Calculated results with some random noise added

* monoclinic HfO₂ [No. 14], Sc_Hf-Ta_Hf complex: approximate HSE06 binding energy (n-type limit, EF = Ec, > 0 is attractive) -0.17 eV
* 4H-SiC [No. 186], As_Si-Cᵢ complex: approximate HSE06 transition level ε(0/−) measured from the VBM 2.34 eV
* α-Al₂O₃, La_Al-Hᵢ complex: approximate HSE06 transition level ε(+/−) measured from the VBM 5.99 eV